Read every value below as a machine-learned estimate of what the stated method would give, not as a calculation or measurement. Some random noise has been added.

Entry for Pt at an interstitial site sitting between the Cd film and the Si(111) surface (remark: an idealized interface): ML-predicted r2SCAN segregation energy (best interface site versus semiconductor bulk, negative values favour pile-up) = about -2.48 eV.
As for an interstitial Al atom sitting between the amorphous La0.8Si0.2O1.6 film and the Si(001) surface (remark: an idealized interface; a learned potential made the glass), the segregation energy (dopant energy at the best interface site minus that inside the semiconductor) with ML-predicted r2SCAN comes out at -0.8 eV.
With the ML-predicted r2SCAN functional, the minimum segregation energy (interface minus semiconductor interior, at the most favourable site) for the Ni3Si (Cu3Au type)/Ge(111) heterointerface hosting interstitial W (remark: an idealized interface) works out to about -2.9 eV.
With ML-predicted r2SCAN, the energy of segregation (dopant at the optimal interface site minus dopant in the semiconductor) for substitutional Sb at an interface site in the Lu5Si3 (relaxed from COD 7222809)/Si(001) stack (remark: an idealized interface) is -0.83 eV.
The best-site segregation energy (interface minus semiconductor interior) for ErZn12 on SiGe(110) with interstitial Pt at the interface (remark: an idealized interface), according to ML-predicted r2SCAN, is -2.52 eV.
Applied to Mg on the Si sublattice at the junction of Hf2Au (relaxed from COD 1510176) and Si(110) (remark: an idealized interface), ML-predicted r2SCAN gives the segregation energy (energy change on moving the dopant from inside the semiconductor to its most stable interface site) as about -2.7 eV.
The ML-predicted r2SCAN prediction for the segregation energy (minimum dopant energy over interface sites minus its energy within the semiconductor) of amorphous Al2Hf2O7 on Si(001) with substitutional C at the interface (remark: an idealized interface; a learned potential made the glass) is about -0.6 eV.
If ML-predicted r2SCAN is used for TaIr3 (relaxed from COD 1538001) on Si(110) with interstitial Ta at the interface (remark: an idealized interface), the resulting segregation energy is -2.9 eV.
The ML-predicted r2SCAN result for the best-site segregation energy of an extra Ru atom between lattice sites at the interface of CuAl2 on Ge(110) (remark: an idealized interface) is -4.19 eV.
The entry for TaRu on Si(111) with an extra Sc atom between lattice sites at the interface (remark: an idealized interface) records the ML-predicted r2SCAN interfacial dopant segregation energy as -3.3 eV.
Note on a single Pd interstitial at the boundary between Si(001) and a film of amorphous AlO1.29N0.14 (remark: an idealized interface; a learned potential made the glass): segregation energy with ML-predicted r2SCAN is -0.9 eV.
If ML-predicted r2SCAN is used for the Zn_Si substitutional defect at the interface of Si(001) with an overlayer of Y2Au (remark: an idealized interface), the resulting segregation energy (dopant energy at the best interface site minus that inside the semiconductor) is -2.0 eV.
Our ML-predicted r2SCAN estimate of the dopant segregation energy (positive if the dopant prefers the semiconductor interior to every interface site) for the W_i defect at the interface that Ge(111) forms with Ir2Si (remark: an idealized interface) is -3.34 eV.
For a system consisting of N at a site normally held by Si where Hf5Ga3 meets SiGe(001) (remark: an idealized interface), the ML-predicted r2SCAN interface segregation energy (referenced to the dopant inside the semiconductor, negative if the best interface site attracts it) is -5.1 eV.
If ML-predicted r2SCAN is used for N occupying one Ge site at the interface between ZrGe and Ge(111) (remark: an idealized interface), the resulting interface segregation energy is about -3.2 eV.
As for interstitial Mn in the interfacial region of CoSi (FeSi type)/Ge(111) (remark: an idealized interface), the segregation energy (best interface site versus semiconductor bulk, negative values favour pile-up) with ML-predicted r2SCAN comes out at -3.2 eV.
